Machine-learning estimates for materials that may not exist (not first-principles results):

We ran ML-HSE06 on BaSrAl2Ge2N6 (space group Pmc21) and found that its formation energy is -0.88 eV/atom.